1. In0.6875Al0.3125P/In0.25Al0.75As0.125Sb0.875 on a (110) Ge substrate: ML-HSE06 + spin-orbit coupling (remark: this method failed a lab check) hole barrier from the first layer into the second -1.36 eV
2. monoclinic Ag2ZnSiSeS3 (Cm, #8): ML-r²SCAN+rVV10 static permittivity 8.9